Estimates for ideal, clean interfaces

Crystal & Theory & Work of separation [J/m²] \\
\hline
trigonal SrZn$_2$As$_2$(10-11) on a cubic MgS(100) substrate & estimated r²SCAN+rVV10 & 0.39 \\